Estimates, from a fitted model

For each compound: ML-estimated thermal conductivity [W/(m K)]; ML-estimated highest Raman-active frequency [cm⁻¹]; ML-estimated Vickers hardness [gigapascals]
Ca4.99Nd0.01P3O12F is 2.03 1100 4.89
Lu2Yb2Ho2Si6O21 is 4.34 1100 10.7
Mo3As2O12 is 2.72 1000 3.36
NdLiSb is 9.3 320 3.23
Lu2Co is 3.59 190 3.38
GaRbO2 is 4.24 740 4.14
PtRb2Se2 is 1.30 210 1.39
Y3PO7 (space group Fm-3m) is 2.38 1000 9.5
MgNa6S4 is 2.85 310 1.26
BiCuSeCl2 is 0.82 250 0.92
CoSiW is 9.6 460 13.2
TlGaO2 is 2.64 690 3.09
AlRh3Ba3O9 is 1.90 710 8.1
SnAg2K2Te4 is 0.432 200 1.10
SnZn4As2P2 is 2.02 330 4.31
PbBiBaO3F is 1.00 610 2.68